According to ML-r²SCAN+rVV10, amorphous Ni59Ti31Al10 oxide (remark: a learned potential made the glass) has an elastic modulus (E) of 118 GPa.